Surrogate-model predictions for real and hypothetical materials:

According to ML-r²SCAN and r²SCAN+rVV10, FrRb4Li3Pb3O8 (space group P2) has an electronic dielectric constant of 3.83.
At the ML-hybrid DFT (HSE06) level, Cs2TeAu2Se (space group Cmcm) shows an electronic dielectric constant of 4.82.
At the ML-DFT (r2SCAN) level, Tl5Ag15Se4S6 (space group P-1) shows an electronic dielectric constant of 11.0.
At the ML-DFT (r2SCAN) level, RbH2I3O9 (space group P1) shows a r2SCAN electronic dielectric constant of 3.42.
According to ML-PBE0, AcSnTaO6 (space group P312) has an electronic dielectric constant of 3.62.
According to ML-hybrid DFT (HSE06), Cs2Zn2SnP4O15 (space group C2/c) has an electronic dielectric constant of 2.55.
At the ML-DFT (r2SCAN) level, CsBi(SCN)4 (space group P21212) shows an electronic dielectric constant of 3.85.
At the ML-HSE06, on the structure from r²SCANh level, TlHfS5 (space group P2_1/c) shows an electronic contribution to the relative permittivity at the HSE06 level of 6.64.
At the ML-hybrid DFT (HSE06) level, PbHfF6 (space group Cmme) shows an electronic dielectric constant of 2.71.
According to ML-hybrid DFT (HSE06), CsNiBr3 (space group P63/mmc) has an electronic dielectric constant of 3.43.
At the ML-hybrid DFT (HSE06) level, BaB4O7 (space group Pmn2_1) shows an electronic dielectric constant of 3.05.
According to ML-hybrid DFT (HSE06), Y6MnIr2O16 (space group P21) has an electronic dielectric constant of 5.48.
According to ML-r²SCANh, InSb3W2O13 (space group R-3) has an electronic dielectric constant of 4.62.
According to ML-hybrid DFT (HSE06), BaNaFeAuF9 (space group P-31c) has an electronic dielectric constant of 2.36.
At the ML-DFT (r2SCAN) level, SrY3HfN5 (space group C2/m) shows a r2SCAN electronic dielectric constant of 8.7.
According to ML-hybrid DFT (HSE06), KNdS2 (space group P-62m) has an electronic dielectric constant of 4.47.
At the ML-DFT (r2SCAN) level, Y3GdO6 (space group P1) shows a r2SCAN electronic dielectric constant of 3.88.
According to ML-HSE06, on the structure from r²SCAN, NaReSiO6 (space group P2_1/c) has an electronic contribution to the relative permittivity at the HSE06 level of 2.81.
At the ML-hybrid DFT (HSE06) level, Sr2Hf2VCo2O11 (space group P21/c) shows an electronic dielectric constant of 4.90.
According to ML-DFT (r2SCAN), GdHoB2O6 (space group P4_2/mnm) has a r2SCAN electronic dielectric constant of 3.38.
At the ML-hybrid DFT (HSE06) level, La2Zn2NiO6 (space group P6_3/m) shows an electronic dielectric constant of 4.08.
According to ML-HSE06, on the structure from r²SCAN+U, TaVO4 (space group I41md) has an electronic dielectric constant of 5.13.
According to ML-hybrid DFT (HSE06), CdHI (space group P4/nmm) has an electronic dielectric constant of 4.87.
According to ML-hybrid DFT (HSE06), Sm2O3 (space group Pc) has an electronic dielectric constant of 3.97.
According to ML-DFT (r2SCAN), MnZn3O4 (space group P-1) has a r2SCAN electronic dielectric constant of 4.60.
According to ML-hybrid DFT (HSE06), C11H13BrO2Se (space group Cc) has an electronic dielectric constant of 2.90.
According to ML-hybrid DFT (HSE06), Nd2YNbO7 (space group Cmcm) has an electronic dielectric constant of 4.25.
According to ML-r²SCAN and r²SCAN+rVV10, Dy4TeS5 (space group C2/m) has an electronic dielectric constant of 6.45.
According to ML-r²SCAN and r²SCAN+rVV10, Cd3TeS2 (space group P1) has an electronic dielectric constant of 6.35.
According to ML-hybrid DFT (HSE06), Sc7Nb9O24 (space group P1) has an electronic dielectric constant of 6.18.
At the ML-DFT (r2SCAN) level, HfZrTiPbO8 (space group P-3) shows an electronic dielectric constant of 5.67.
At the ML-DFT (r2SCAN) level, WN2 (space group Fd-3m) shows a r2SCAN electronic dielectric constant of 8.5.